Estimated by a model fitted to DFT

| Formula | Symmetry | System | Functional | Remark | Result |
|---|---|---|---|---|---|
| diamond cubic Si | Fd-3m | one F atom in an interstitial position adjacent to an extra Co atom between lattice sites | estimated HSE06 | shallow levels aren't counted | transition level above valence band (+2/0) 0.26 eV |
| hafnon (HfSiO4) | - | Ba on the Hf sublattice as a nearest neighbour of Ni substituting for Hf | surrogate HSE06 | shallow levels aren't counted | transition level above valence band (-1/-2) 1.87 eV |
| BN | F-43m | C on N's site next to interstitial vanadium (V, which isn't a vacancy) | ML-predicted HSE06 | shallow levels aren't counted | double donor level (+/2+) above Ev 2.23 eV |
| β-Si3N4 | - | single Ga atom replacing Si next to interstitial O | estimated HSE06 | shallow levels aren't counted | -1/-3 charge-state transition energy above the VBM 2.99 eV |
| 2H-MoS2 | - | one Mg atom in place of a host Mo atom and substitutional F on the S site on neighbouring sites | estimated HSE06 | shallow levels aren't counted | -1/-2 level relative to the VBM 0.79 eV |
| anatase (TiO2) | - | Ca-on-Ti substitution directly beside a single Nb atom replacing Ti | ML-predicted HSE06 | shallow levels aren't counted | thermodynamic +2/+1 level above the valence band 0.69 eV |
| zinc-blende ZnS | - | complex of a vacancy on the S sublattice and the Y-on-Zn substitution at nearest-neighbour separation | ML-HSE06 | shallow levels aren't counted | 0/-1 thermodynamic level (from VBM) 2.5 eV |
| orthorhombic Si2N2O | - | complex of a single Ti atom replacing Si and Ga substituting for Si at nearest-neighbour separation | ML-HSE06 | shallow levels aren't counted | ε(-2/-3) above the valence band maximum 6.61 eV |
| hexagonal GaN | - | one Cr atom in an interstitial position adjacent to the Be interstitial | ML-predicted HSE06 | shallow levels aren't counted | transition level above valence band (+3/+2) 1.45 eV |
| α-quartz SiO2 | P3221 | one S atom in place of a host O atom with an interstitial C atom as its nearest neighbour | surrogate HSE06 | shallow levels aren't counted | energy of the +2/+1 transition above the valence band top 2.37 eV |
| tetragonal SrTiO3 | I4/mcm | complex of Zr occupying one Sr site and Re occupying one Sr site at nearest-neighbour separation | ML-predicted HSE06 | shallow levels aren't counted | location of ε(+6/+5) above the valence band edge 1.12 eV |
| rhombohedral perovskite LaAlO3 | - | complex of Sc on the La sublattice and the Y-on-Al substitution at nearest-neighbour separation | estimated HSE06 | shallow levels aren't counted | +2/+1 level, VBM-referenced 0.18 eV |
| monoclinic HfO2 | - | Cu on Hf's site next to Ta on Hf's site | ML-HSE06 | shallow levels aren't counted | transition level above valence band (+1/0) 0.73 eV |
| wurtzite BeO | - | B substituting for Be next to one N atom in an interstitial position | surrogate HSE06 | shallow levels aren't counted | thermodynamic charge transition level (+1/0) from the valence band 2.66 eV |
| B1 MgO | - | P_O-P_O complex | estimated HSE06 | shallow levels aren't counted | +6/+4 charge-state transition energy above the VBM 0.06 eV |
| zinc-blende GaAs | - | complex of yttrium replacing a gallium atom and a carbon interstitial | ML-predicted HSE06 | shallow levels aren't counted | location of ε(0/-1) above the valence band edge 1.1 eV |
| sapphire (Al2O3) | - | Fe_Al substitutional defect immediately neighbouring Mg substituting for Al | estimated HSE06 | shallow levels aren't counted | thermodynamic charge transition level (+1/0) from the valence band 0.85 eV |
| wurtzite ZnO | - | Sn at a site normally held by Zn directly beside Nb on the Zn sublattice | estimated HSE06 | shallow levels aren't counted | transition level above valence band (+5/+4) 0.93 eV |
| quartz-type GeO2 | - | interstitial Cu beside C on the Ge site | surrogate HSE06 | shallow levels aren't counted | thermodynamic +1/-1 level above the valence band 4.18 eV |
| monoclinic Ga2O3 | - | interstitial Cu with Ag substituting for Ga as its nearest neighbour | ML-HSE06 | shallow levels aren't counted | +1/0 level, VBM-referenced 1.13 eV |
| diamond | - | Na_i defect as a nearest neighbour of the Li interstitial | surrogate HSE06 | shallow levels aren't counted | +1/0 charge-state transition energy above the VBM 3.38 eV |
| cubic AlAs | - | N replacing an As atom next to a Ni atom at an interstitial site | ML-predicted HSE06 | shallow levels aren't counted | ε(+1/0) referenced to the valence band edge 0.42 eV |
| fluorite CaF2 | - | substitutional Cl on the F site as a nearest neighbour of F occupying one Ca site | estimated HSE06 | shallow levels aren't counted | position of the -1/-2 level above the VBM 6.52 eV |
| wurtzite AlN | P63mc | As on Al's site next to Cd on Al's site | ML-predicted HSE06 | shallow levels aren't counted | ε(+1/-1) − E_V 3.63 eV |